Machine-learning estimates, not calculations

Crystal; Space group; System; Method; Remark; (+1/0) level measured from the valence band maximum [eV]
monoclinic HfO2; P21/c; nearest-neighbour pair of the Hf vacancy and interstitial O; ML-HSE06; shallow levels aren't counted; 1.06